These calculated values have been blurred a little, so none is exact

Hf0.5Zr0.5O2 in hafnia's polar orthorhombic form, with Hf and Zr in alternate (001) planes, complex of an yttrium atom occupying a hafnium site and a vacant oxygen site by approximate HSE06 => thermodynamic +1/0 level above the valence band 3.6 eV
monoclinic HfO2, oxygen interstitial beside a sulfur atom occupying an oxygen site by approximate HSE06 (remark: S_O–O_i(+6) has rearranged away from the named sites; S_O–O_i(+6) may not be converged; the host may rearrange around S_O(+6); S_O(+6) may not be converged) => energy lowering upon pairing, S_O(+6) + O_i(0) → S_O–O_i(+6) 2.98 eV
ZnO (space group P63mc), Co migration by the interstitial mechanism, wurtzite, charge +2, unpaired electrons: 3 by approximate r2SCAN => migration energy (within the (0 0 1) plane) 1.02 eV
diamond cubic Si, C_Si substitution paired with a Na atom at an interstitial site by approximate HSE06 (remark: the host may rearrange around C_Si–Na_i(0)) => binding energy of the neutral pair -0.03 eV
zinc-blende GaAs, Be_Ga-Cu_Ga complex by approximate HSE06 => E_B (neutral) -0.22 eV
c-BN, C-on-N substitution directly beside an interstitial H atom by approximate HSE06 => binding energy at E_F = mid-gap 2.33 eV
bixbyite In2O3, complex of a Si_In substitution and Ti replacing an In atom by approximate HSE06 => complex binding energy, Si_In(+1) + Ti_In(+1) + h⁺ → Si_In–Ti_In(+3) 0 eV
hafnon, HfSiO4, vacancy-assisted N on O sites (with V_O), q = +1 by approximate r2SCAN (remark: In r2SCAN a form with the empty site further from the guest, or the host further rearranged, lies up to 0.4 eV below the lowest compact form) => migration barrier (along [1 0 0]) 2.07 eV
bulk 2H-MoS2, nearest-neighbour configuration of the H_i defect and one Re atom in place of a host Mo atom by approximate HSE06 (remark: the donor level of Re_Mo is probably too deep) => Fermi-level-dependent binding energy at the conduction band's bottom 0.29 eV
monoclinic ZrO2, nearest-neighbour configuration of substitutional Cl on the O site and H at an interstitial site by approximate HSE06 => complex binding energy, Cl_O(+1) + H_i(-1) → Cl_O–H_i(0) 0.57 eV
zircon, ZrSiO4, Hf interstitial in charge state +2 by approximate HSE06 (remark: In r2SCAN a form with the displaced host atom further from the guest, or the host further rearranged, lies up to 0.1 eV below the lowest compact form) => migration barrier (along [0 0 1]) 0.4 eV
cuprite Cu2O, nearest-neighbor pair of a hydrogen atom at an interstitial site and a vacancy on the copper site by approximate HSE06 => binding energy (positive if they attract) (v_Cu(-1) + H_i(+1) → v_Cu–H_i(0)) 2.63 eV
α-Al2O3, F atom occupying an O site next to F on the O site by approximate HSE06 => association energy for F_O(-1) + F_O(-1) → F_O–F_O(-2) 1.2 eV
β-Ga2O3, C on O's site next to In on Ga's site by approximate HSE06 (remark: the host may rearrange around C_O–In_Ga(+2)) => (+2/0) level measured from the valence band maximum 2.08 eV
wurtzite AlN, single H interstitial and substitutional Li on the Al site on neighbouring sites by approximate HSE06 => binding energy (positive if they attract) (Li_Al(-2) + H_i(-1) → Li_Al–H_i(-3)) -1.06 eV
MgO (space group Fm-3m), Ca on the Mg site paired with a Mg vacancy, q = -2, rock-salt by approximate HSE06 => migration energy (in all three dimensions) 2.3 eV
CaF2 (space group Fm-3m), Cd_Ca with a neighbouring V_Ca [-2], fluorite-type by approximate r2SCAN => energy barrier for diffusion (excluding formation) (in all three dimensions) 2.24 eV
4H-SiC, vacancy of Si next to interstitial O by approximate HSE06 (remark: v_Si–O_i can rearrange into a lower defect; v_Si can rearrange into a lower defect) => binding energy for v_Si(0) + O_i(+1) → v_Si–O_i(+1) 3.91 eV
zinc-blende BAs, Zr_int in the 0 charge state by approximate r2SCAN => energy barrier for diffusion (excluding formation) (in all three dimensions) 2.65 eV
wurtzite GaN (space group P63mc), P on N's site next to interstitial Li by approximate HSE06 => pair binding energy at total charge +1 0.51 eV
β-Si3N4, Al-on-Si substitution next to one B atom in place of a host Si atom by approximate HSE06 => transition level below conduction band (-1/-2) 4.29 eV
BeO, P interstitial carrying total charge -1, wurtzite by approximate r2SCAN => migration barrier (in all three dimensions) 0.8 eV
orthorhombic YF3, Ag atom at an interstitial site with charge +1 by approximate r2SCAN => rate-limiting migration barrier (along [0 1 0]) 0.71 eV
quartz (SiO2) (space group P3221), As occupying one Si site in the first coordination shell of Ga at a site normally held by Si by approximate HSE06 => defect-pair binding energy for As_Si(+1) + Ga_Si(0) → As_Si–Ga_Si(+1) 0.17 eV